Approximate values: calculated results with some random noise added.

For a substitutional Mg impurity (Ge or Si site) at the Ge-on-Si(001) interface (0.84×10¹⁴/cm²), the E<sub>seg</sub> (from bulk Si) at the approximate DFT-r2SCAN level of theory is -1.04 eV.
Note that the approximate DFT-HSE06 metastable (-/2-) level relative to the valence band maximum for the (Y<sub>Hf</sub>–Sc<sub>Hf</sub>) defect complex in ferroelectric orthorhombic HfO<sub>2</sub> is 1.41 eV.
Based on approximate DFT-r2SCAN, the E<sub>seg</sub> at the most stable site for Rh in Au at 550 K is estimated at 0.0 eV.
With exchange and correlation described by approximate DFT-HSE06, the E<sub>b</sub> (isolated defects minus complex) for E<sub>F</sub> at the CBM for the (Si<sub>Zr</sub>–Ge<sub>Zr</sub>) defect complex in monoclinic ZrO<sub>2</sub> (remark: some electrons of Si_Zr(-2) may be the host's own) is about -0.59 eV.
Approximate DFT-r2SCAN | Te substituting for As or P at the In<sub>0.5</sub>Ga<sub>0.5</sub>As/InP(001) interface (1.43×10¹⁴/cm²) | interfacial segregation energy relative to bulk InP | about -0.2 eV
Approximate DFT-HSE06 predicts the E<sub>b</sub> (isolated defects minus complex) for neutral defects for the (F<sub>i</sub>–F<sub>i</sub>) defect complex in quartz (SiO<sub>2</sub>) (P3<sub>2</sub>21, trigonal) (remark: the host may rearrange around F_i–F_i(0); F_i can rearrange into a lower defect) to be 2.23 eV.
Question: For Cl on O's site next to Zr on Al's site in alpha-Al2O3 (R-3c), what is the lowest total energy found for defects 3.22 Å apart minus that of the nearest pair in the +2 charge state in approximate DFT-r2SCAN? Answer: -0.18 eV.
The approximate r2SCAN (VASP, on a learned potential's structure, coarse mesh) data give the segregation energy per point defect for a Σ11(113) grain boundary in Rh with Si in hole 1 as -0.79 eV.
Approximate r2SCAN (VASP, relaxed, k points: 4, spin orbit: False) puts the segregation energy E<sub>seg</sub> from the bulk for the Se dopant occupying void site 3, surrounded by 2 Hf and 5 Si atoms, in the film of amorphous-Hf<sub>0.50</sub>Si<sub>0.50</sub>-on-Si contact sample 4 at about -0.61 eV.
Method: approximate r2SCAN+rVV10 with HSE06 band edges; property: valence band step from Mo<sub>0.5</sub>W<sub>0.5</sub>Te<sub>2</sub> to InSe; structure: Mo0.5W0.5Te2 on InSe (remark: this method failed a lab check: barrier for holes); value: about -1.56 eV.
Result for vacancy-mediated Au diffusion on the Ir sublattice in cubic Ir (Fm-3m, cubic, fcc), approximate DFT-r2SCAN level, Q (diffusion): about 4.21 eV.
